Crystal & Theory & Remark & Result \\
\hline
Hg$_{0.25}$Cd$_{0.75}$Se$_{0.0625}$Te$_{0.9375}$/Cd$_{0.8125}$Mg$_{0.1875}$Se$_{0.125}$Te$_{0.875}$ heterojunction, (001) orientation, at the in-plane lattice constant of CdTe & ML-HSE06 + spin-orbit coupling & this method failed a lab check & valence band offset ΔE$_v$ (positive if lower in Cd$_{0.8125}$Mg$_{0.1875}$Se$_{0.125}$Te$_{0.875}$) 0.25 eV \\
Ge/Si0.28125Ge0.71875 on Ge(110) & ML-HSE06 + spin-orbit coupling & this method failed a lab check & valence band offset ΔE$_v$ (positive if lower in Si$_{0.28125}$Ge$_{0.71875}$) 0.19 eV \\
InAs/CdS$_{0.125}$Se$_{0.125}$Te$_{0.75}$ heterojunction, (001) orientation, at the in-plane lattice constant of CdTe & ML-HSE06 + spin-orbit coupling & this method failed a lab check & valence band offset ΔE$_v$ (positive if lower in CdS$_{0.125}$Se$_{0.125}$Te$_{0.75}$) 0.39 eV \\
In$_{0.8125}$Ga$_{0.1875}$As$_{0.8125}$Sb$_{0.1875}$/ZnCdS (6.25% Zn) heterojunction, (001) orientation, at the in-plane lattice constant of In$_{0.75}$Al$_{0.25}$P & ML-HSE06 + spin-orbit coupling & this method failed a lab check & valence band offset ΔE$_v$ (positive if lower in Zn$_{0.0625}$Cd$_{0.9375}$S) 1.78 eV \\
In$_{0.4375}$Ga$_{0.5625}$As$_{0.3125}$P$_{0.6875}$/In$_{0.1875}$Al$_{0.8125}$As$_{0.375}$Sb$_{0.625}$ heterojunction, (110) orientation, at the in-plane lattice constant of GaSb & ML-HSE06 + spin-orbit coupling & this method failed a lab check & valence band offset ΔE$_v$ (positive if lower in In$_{0.1875}$Al$_{0.8125}$As$_{0.375}$Sb$_{0.625}$) -0.09 eV \\
Hg0.125Mg0.875S0.9375Te0.0625/GaAs0.6875P0.3125 on ZnTe(110) & ML-HSE06 + spin-orbit coupling & this method failed a lab check & valence band offset ΔE$_v$ (positive if lower in GaAs$_{0.6875}$P$_{0.3125}$) -1.46 eV \\
In0.375Al0.625As0.25P0.75/GaAs0.9375P0.0625 on GaAs(001) & ML-HSE06 + spin-orbit coupling & this method failed a lab check & valence band offset ΔE$_v$ (positive if lower in GaAs$_{0.9375}$P$_{0.0625}$) -0.63 eV \\
InGaP (93.75% In)/GaAsSb (37.5% Sb) heterojunction, (110) orientation, at the in-plane lattice constant of InP & ML-HSE06 + spin-orbit coupling & this method failed a lab check & valence band offset ΔE$_v$ (positive if lower in GaAs$_{0.625}$Sb$_{0.375}$) -0.79 eV \\
InGaP (18.75% In)/InGaAs (31.25% In) heterojunction, (001) orientation, at the in-plane lattice constant of GaAs & ML-HSE06 + spin-orbit coupling & this method failed a lab check & valence band offset ΔE$_v$ (positive if lower in In$_{0.3125}$Ga$_{0.6875}$As) -0.48 eV \\
CdS0.0625Te0.9375/GaSb on In0.625Al0.375As(001) & ML-HSE06 + spin-orbit coupling & this method failed a lab check & valence band offset ΔE$_v$ (positive if lower in GaSb) -0.61 eV \\
AlAsP (75% P)/AlAsP (68.75% P) heterojunction, (001) orientation, at the in-plane lattice constant of GaAs & ML-HSE06 + spin-orbit coupling & this method failed a lab check & valence band offset ΔE$_v$ (positive if lower in AlAs$_{0.3125}$P$_{0.6875}$) -0.02 eV \\
ZnCdSe (56.25% Zn)/Hg$_{0.125}$Zn$_{0.625}$Cd$_{0.25}$S$_{0.1875}$Te$_{0.8125}$ heterojunction, (001) orientation, at the in-plane lattice constant of InP & ML-HSE06 + spin-orbit coupling & this method failed a lab check & valence band offset ΔE$_v$ (positive if lower in Hg$_{0.125}$Zn$_{0.625}$Cd$_{0.25}$S$_{0.1875}$Te$_{0.8125}$) -0.93 eV \\
AlAsSb (87.5% Sb)/In$_{0.8125}$Al$_{0.125}$Ga$_{0.0625}$As$_{0.75}$Sb$_{0.25}$ heterojunction, (001) orientation, at the in-plane lattice constant of GaSb & ML-HSE06 + spin-orbit coupling & this method failed a lab check & valence band offset ΔE$_v$ (positive if lower in In$_{0.8125}$Al$_{0.125}$Ga$_{0.0625}$As$_{0.75}$Sb$_{0.25}$) -0.04 eV \\
GaPSb (87.5% Sb)/InAlAs (25% In) heterojunction, (001) orientation, at the in-plane lattice constant of InP & ML-HSE06 + spin-orbit coupling & this method failed a lab check & valence band offset ΔE$_v$ (positive if lower in In$_{0.25}$Al$_{0.75}$As) 1.06 eV \\
In0.1875Ga0.8125As0.25Sb0.75/In0.8125Al0.1875As0.3125Sb0.6875 on InSb(001) & ML-HSE06 + spin-orbit coupling & this method failed a lab check & valence band offset ΔE$_v$ (positive if lower in In$_{0.8125}$Al$_{0.1875}$As$_{0.3125}$Sb$_{0.6875}$) 0.28 eV \\
In$_{0.5625}$Al$_{0.4375}$As$_{0.9375}$P$_{0.0625}$/InGaAs (75% In) heterojunction, (001) orientation, at the in-plane lattice constant of InAs & ML-HSE06 + spin-orbit coupling & this method failed a lab check & valence band offset ΔE$_v$ (positive if lower in In$_{0.75}$Ga$_{0.25}$As) -0.17 eV \\
In$_{0.4375}$Al$_{0.5625}$As$_{0.25}$P$_{0.75}$/InAlP (50% In) heterojunction, (001) orientation, at the in-plane lattice constant of AlAs$_{0.25}$P$_{0.75}$ & ML-HSE06 + spin-orbit coupling & this method failed a lab check & valence band offset ΔE$_v$ (positive if lower in In$_{0.5}$Al$_{0.5}$P) 0.16 eV \\
In0.5625Ga0.4375As/In0.5Al0.5P0.3125Sb0.6875 on InP(001) & ML-HSE06 + spin-orbit coupling & this method failed a lab check & valence band offset ΔE$_v$ (positive if lower in In$_{0.5}$Al$_{0.5}$P$_{0.3125}$Sb$_{0.6875}$) -0.46 eV \\
GaAsSb (50% Sb)/InAlAs (12.5% In) heterojunction, (110) orientation, at the in-plane lattice constant of InP & ML-HSE06 + spin-orbit coupling & this method failed a lab check & valence band offset ΔE$_v$ (positive if lower in In$_{0.125}$Al$_{0.875}$As) 0.78 eV \\
MgZnO (6.25% Mg)/InAlN (18.75% In) heterojunction, (0001) orientation, at the in-plane lattice constant of ZnO & ML-HSE06 + spin-orbit coupling & this method failed a lab check & valence band offset ΔE$_v$ (positive if lower in In$_{0.1875}$Al$_{0.8125}$N) 0.31 eV \\
AlGaSb (56.25% Al)/In$_{0.5}$Al$_{0.5}$As$_{0.1875}$Sb$_{0.8125}$ heterojunction, (001) orientation, at the in-plane lattice constant of Zn$_{0.375}$Cd$_{0.625}$Te & ML-HSE06 + spin-orbit coupling & this method failed a lab check & valence band offset ΔE$_v$ (positive if lower in In$_{0.5}$Al$_{0.5}$As$_{0.1875}$Sb$_{0.8125}$) 0.11 eV \\
Al0.5625Ga0.4375As0.9375Sb0.0625/Al0.875Ga0.125As on GaAs(001) & ML-HSE06 + spin-orbit coupling & this method failed a lab check & valence band offset ΔE$_v$ (positive if lower in Al$_{0.875}$Ga$_{0.125}$As) 0.33 eV \\
Al$_{0.8125}$Ga$_{0.1875}$As$_{0.125}$P$_{0.875}$/Al$_{0.0625}$Ga$_{0.9375}$P$_{0.875}$Sb$_{0.125}$ heterojunction, (001) orientation, at the in-plane lattice constant of Al$_{0.1875}$Ga$_{0.8125}$P & ML-HSE06 + spin-orbit coupling & this method failed a lab check & valence band offset ΔE$_v$ (positive if lower in Al$_{0.0625}$Ga$_{0.9375}$P$_{0.875}$Sb$_{0.125}$) -0.80 eV \\
HgCdSe (12.5% Hg)/InAlAs (25% In) heterojunction, (001) orientation, at the in-plane lattice constant of InAs & ML-HSE06 + spin-orbit coupling & this method failed a lab check & valence band offset ΔE$_v$ (positive if lower in In$_{0.25}$Al$_{0.75}$As) -0.57 eV \\
Al$_{0.6875}$Ga$_{0.3125}$As$_{0.5}$P$_{0.5}$/SiGe (6.25% Ge) heterojunction, (110) orientation, at the in-plane lattice constant of GaAs & ML-HSE06 + spin-orbit coupling & this method failed a lab check & valence band offset ΔE$_v$ (positive if lower in Si$_{0.9375}$Ge$_{0.0625}$) -0.50 eV \\
In0.4375Ga0.5625P/In0.6875Ga0.3125P on InP(001) & ML-HSE06 + spin-orbit coupling & this method failed a lab check & valence band offset ΔE$_v$ (positive if lower in In$_{0.6875}$Ga$_{0.3125}$P) 0.09 eV \\
In$_{0.1875}$Al$_{0.125}$Ga$_{0.6875}$As/GaAsP (43.75% P) heterojunction, (001) orientation, at the in-plane lattice constant of GaAs & ML-HSE06 + spin-orbit coupling & this method failed a lab check & valence band offset ΔE$_v$ (positive if lower in GaAs$_{0.5625}$P$_{0.4375}$) 0.14 eV \\
InGaAs (18.75% In)/InGaP (56.25% In) heterojunction, (001) orientation, at the in-plane lattice constant of GaAs & ML-HSE06 + spin-orbit coupling & this method failed a lab check & valence band offset ΔE$_v$ (positive if lower in In$_{0.5625}$Ga$_{0.4375}$P) 0.53 eV \\
Hg$_{0.25}$Cd$_{0.6875}$Mg$_{0.0625}$Te/CdMgTe (25% Cd) heterojunction, (110) orientation, at the in-plane lattice constant of In$_{0.75}$Al$_{0.25}$Sb & ML-HSE06 + spin-orbit coupling & this method failed a lab check & valence band offset ΔE$_v$ (positive if lower in Cd$_{0.25}$Mg$_{0.75}$Te) 0.68 eV \\
GaPSb (43.75% Sb)/HgMgS (6.25% Hg) heterojunction, (001) orientation, at the in-plane lattice constant of InAs$_{0.3125}$P$_{0.6875}$ & ML-HSE06 + spin-orbit coupling & this method failed a lab check & valence band offset ΔE$_v$ (positive if lower in Hg$_{0.0625}$Mg$_{0.9375}$S) 2.18 eV \\
ZnSe/InGaAs (31.25% In) heterojunction, (110) orientation, at the in-plane lattice constant of InP & ML-HSE06 + spin-orbit coupling & this method failed a lab check & valence band offset ΔE$_v$ (positive if lower in In$_{0.3125}$Ga$_{0.6875}$As) -0.88 eV \\
InGaAs (25% In)/GaPSb (75% Sb) heterojunction, (001) orientation, at the in-plane lattice constant of InP & ML-HSE06 + spin-orbit coupling & this method failed a lab check & valence band offset ΔE$_v$ (positive if lower in GaP$_{0.25}$Sb$_{0.75}$) -0.43 eV \\